Surrogate-model predictions

At the ML-estimated HSE06 level, a beryllium–hafnium defect pair (Be(Ga)–Hf(Ga)) in GaN (gallium mononitride) shows an association energy for Be(Ga)⁻ + Hf(Ga)⁺ → (Be(Ga)-Hf(Ga))⁰ (> 0 is attractive) of 0.59 eV.